Estimated by a model fitted to DFT

## tetragonal Pd<sub>4</sub>Se (110) with an AlB2-type ThNi<sub>2</sub> (10-11) overlayer
surrogate r2SCAN+rVV10 results
work of separation per unit area: 3.8 J m⁻²

## Fm-3m KCl(100) on Cmc21 BaMgF4(010)
surrogate r2SCAN+rVV10 results
work of separation per unit area: 0.3 J m⁻²

## tetragonal WSi<sub>2</sub> (001) with an orthorhombic CaAg (010) overlayer
surrogate r2SCAN+rVV10 results
work of separation per unit area: 2 J m⁻²

## cubic LuPd (111) with a monoclinic MoO<sub>2</sub> (10-1) overlayer
surrogate r2SCAN+rVV10 results
work of separation per unit area: 2.4 J m⁻²

## cubic HfW<sub>2</sub> (111) with a cubic Ir (100) overlayer
surrogate r2SCAN+rVV10 results
work of separation per unit area: 7 J m⁻²

## cubic BaS (100) with a chalcopyrite ZnSnSb<sub>2</sub> (100) overlayer
surrogate r2SCAN+rVV10 results
work of separation per unit area: 0.3 J m⁻²

## B2 VTc (111) with a hexagonal NbSi<sub>2</sub> (0001) overlayer
surrogate r2SCAN+rVV10 results
work of separation per unit area: 4.5 J m⁻²

## trigonal Tm<sub>2</sub>O<sub>2</sub>S (0001) with a hexagonal Ti<sub>5</sub>Si<sub>3</sub> (0001) overlayer
surrogate r2SCAN+rVV10 results
remark: this method failed a lab check: work of separation
work of separation per unit area: 2.3 J m⁻²

## Pm-3m CoAl(100) on P-31m Ta2N(10-10)
surrogate r2SCAN+rVV10 results
work of separation per unit area: 5.1 J m⁻²

## Pm-3n Nb3Sn(110) on Fd-3m TiW(110) [bcc (110)]
surrogate r2SCAN+rVV10 results
work of separation per unit area: 4.7 J m⁻²

## cubic HfC (100) with a tetragonal CuMnAs (001) overlayer
surrogate r2SCAN+rVV10 results
work of separation per unit area: 2.5 J m⁻²

## Pm-3m SmRh(111) on P-62m Pd2Si(0001)
surrogate r2SCAN+rVV10 results
work of separation per unit area: 3.1 J m⁻²

## cubic YbHg (100) with a B2 HoMg (100) overlayer
surrogate r2SCAN+rVV10 results
work of separation per unit area: 2.7 J m⁻²

## hexagonal V<sub>2</sub>AlC (0001) with a cubic ScPd<sub>3</sub> (111) overlayer
surrogate r2SCAN+rVV10 results
work of separation per unit area: 4.6 J m⁻²

## trigonal CaI<sub>2</sub> (0001) with a cubic LaCd (110) overlayer
surrogate r2SCAN+rVV10 results
remark: this method failed a lab check: work of separation
work of separation per unit area: 0.3 J m⁻²

## cubic V<sub>3</sub>Ge (110) with a monoclinic HfTe<sub>3</sub> (001) overlayer
surrogate r2SCAN+rVV10 results
work of separation per unit area: 2.5 J m⁻²